Approximate values from a learned model for possibly hypothetical materials (not simulated directly)

Formula  Symmetry  Theory  Remark  Predicted band gap with SOC [eV]
Ta3Nd12AsO28  C2/m, no. 12  ML-DFT-HSE06  4f levels left out  4.83